Estimated by a model fitted to DFT

| formula | space group | case | theory | result |
|---|---|---|---|---|
| rhombohedral LiTaO3 | - | Fe_i, q = +2 | ML-predicted r2SCAN | migration barrier 1.79 eV |
| SiC | P63mc | S_Si–V_Si pair carrying total charge -1, 4H | surrogate r2SCAN | rate-limiting migration barrier 4.5 eV |
| wurtzite ZnO | - | C atom at an interstitial site with charge -2 | ML-HSE06 | migration barrier 1.63 eV |
| bixbyite Y2O3 | - | 0 state of interstitial S | ML-predicted HSE06 | migration energy 1.31 eV |